Surrogate-model predictions

| Compound | Theory | Remark | Work of separation [J/m²] |
|---|---|---|---|
| ZrIr3 (100) on a RbN3 (001) substrate | surrogate r²SCAN+rVV10 | this method failed a lab check: work of separation | 1.3 |
| I4/mmm Dy2O2Te(103) on P63/m PrBr3(10-11) | surrogate r²SCAN+rVV10 | - | 0.55 |